Approximate values: calculated results with some random noise added.

The electron barrier from the first layer into the second that approximate HSE06 with spin–orbit coupling assigns to In0.5Ga0.5P/AlAs on In0.5Ga0.5P(001) is -0.3 eV.
Estimated electron barrier from the first layer into the second for the AlGaAs (Al content 43.75%)/In0.25Al0.75As0.5625P0.4375 heterojunction, pseudomorphic on GaAs(001) (approximate HSE06 with spin–orbit coupling): about -0.23 eV.
Result for GaAs/In0.125Al0.875As0.875P0.125 on GaAs(001), approximate HSE06 with spin–orbit coupling level, electron barrier from the first layer into the second: about 0.19 eV.
According to approximate HSE06 with spin–orbit coupling, the electron barrier from the first layer into the second for InAs/In0.875Ga0.125As0.3125P0.6875 on InP(001) equals 0.4 eV.
Approximate HSE06 with spin–orbit coupling puts the electron barrier from the first layer into the second for Zn0.0625Mg0.9375S0.875Se0.125/Hg0.25Zn0.75S0.125Se0.875 on GaAs(001) at -1.04 eV.
Turning to the Al0.9375Ga0.0625As0.875P0.125/GaAs heterojunction, pseudomorphic on In0.4375Ga0.5625P(001), the approximate HSE06 with spin–orbit coupling electron barrier from the first layer into the second amounts to 0.04 eV.
Approximate HSE06 with spin–orbit coupling predicts the electron barrier from the first layer into the second for the InGaSb (In content 37.5%)/InAlSb (In content 25%) heterojunction, pseudomorphic on In0.25Al0.75Sb(110) to be 0.74 eV.
For the electron barrier from the first layer into the second for the InGaP (In content 62.5%)/GaAsP (P content 12.5%) heterojunction, pseudomorphic on GaAs(001), the approximate HSE06 with spin–orbit coupling value is about -0.1 eV.
Method: approximate HSE06 with spin–orbit coupling; property: electron barrier from the first layer into the second; structure: Cd0.5Mg0.5Se0.375Te0.625/MgS0.4375Te0.5625 on CdSe0.6875Te0.3125(001); value: 0.51 eV.
With the approximate HSE06 with spin–orbit coupling functional, the electron barrier from the first layer into the second for the InP/In0.375Al0.125Ga0.5As heterojunction, pseudomorphic on InP(001) works out to about 0.0 eV.
Approximate HSE06 with spin–orbit coupling puts the electron barrier from the first layer into the second for GaAs/In0.4375Ga0.5625As0.75P0.25 on GaAs(001) at -0.21 eV.
For reference, the approximate HSE06 with spin–orbit coupling electron barrier from the first layer into the second for the GaPSb (Sb content 6.25%)/GaPSb (Sb content 18.75%) heterojunction, pseudomorphic on GaP(001) is -0.13 eV.
For the electron barrier from the first layer into the second of the LaScO3/LaIn0.5Lu0.5O3 heterojunction, pseudomorphic on LaIn0.5Lu0.5O3(001) (remark: this method failed a lab check: barrier for electrons), approximate dielectric-dependent hybrid with spin–orbit coupling yields 0.01 eV.
The predicted electron barrier from the first layer into the second for the ZnMgSe (Zn content 68.75%)/Hg0.5Zn0.5S0.6875Se0.3125 heterojunction, pseudomorphic on GaAs(001), using approximate HSE06 with spin–orbit coupling, is about -1.1 eV.
